Estimated by a model fitted to DFT

[ML-r2SCAN+rVV10] Pm-3m ScPd3(111) on P63/mmc CrSb(0001): ideal work of separation (W_sep) = 1.93 J/m^2
[ML-r2SCAN+rVV10] Ir(111) on Al2SiO5(101) (andalusite structure) (remark: this method failed a lab check: a work of adhesion's change between two substrates): separation work = 0.93 J/m^2
[ML-r2SCAN+rVV10] Ce(001)–MoN-terminated δ-MoN-type MoN(11−20) interface (remark: this method has passed no lab check, and failed one on pairs that react): separation work = 3.59 J/m^2
[ML-r2SCAN+rVV10] hexagonal SrPd5(10-10) on a tetragonal ScVO4(110) substrate (remark: this method failed a lab check: work of separation): ideal work of separation (W_sep) = 1.09 J/m^2
[ML-r2SCAN+rVV10] cubic AgCl(100) on a cubic GaN(100) substrate: ideal work of separation (W_sep) = 1.73 J/m^2
[ML-r2SCAN+rVV10] orthorhombic Li3PO4(100) on a monoclinic AlNbO4(20-1) substrate: ideal work of separation (W_sep) = 0.48 J/m^2
[ML-r2SCAN+rVV10] tetragonal IrO2(101) on an orthorhombic GdAlO3(110) substrate (remark: this method failed a lab check: work of separation): ideal work of separation (W_sep) = 2.36 J/m^2
[ML-r2SCAN+rVV10] tetragonal TlInTe2(100) on a rhombohedral Th3N4(01-15) substrate: ideal work of separation (W_sep) = 0.55 J/m^2
[ML-r2SCAN+rVV10] trigonal AlPO4(0001) on an orthorhombic CaBr2(110) substrate: ideal work of separation (W_sep) = 0.59 J/m^2
[ML-r2SCAN+rVV10] Im-3m Nb(110) on Pm-3m TbMg(100): ideal work of separation (W_sep) = 2.89 J/m^2
[ML-r2SCAN+rVV10] tetragonal Hf3Ge2(100) on a cubic Bi2Ir2O7(100) substrate: ideal work of separation (W_sep) = 5.07 J/m^2
[ML-r2SCAN+rVV10] P63/mmc Dy(10-10) on Pnma SrRuO3(010): ideal work of separation (W_sep) = 5.12 J/m^2